triclinic Au$_{2}$CuPS$_{4}$ in #1 was studied in ML-r²SCAN shifted to the HSE06 gap, where its birefringence at long wavelengths equals 0.20.